At the ML-r2SCAN+rVV10 with HSE06 band edges level, the P63/mmc Zr(0001)/P63mc ZnO(10-10) contact (remark: this method failed a lab check) shows an n-type Schottky barrier height of -0.14 eV.
According to ML-r2SCAN+rVV10 with HSE06 band edges, P42/mnm GeO2(100) on Cmc21 Bi2GeO5(100), fit 3 has a band offset VBM(film) − VBM(substrate) of -0.12 eV.
According to ML-r2SCAN+rVV10, R-3m Sr2NI(0001) deposited on Fm-3m LiI(100) (remark: this method failed a lab check) has a work of separation W_sep of 0.12 J/m².
According to ML-r2SCAN+rVV10, Pm-3m KMgF3(100) deposited on P63/mmc V2AlC(0001) (remark: this method failed a lab check) has a work of separation W_sep of 1.08 J/m².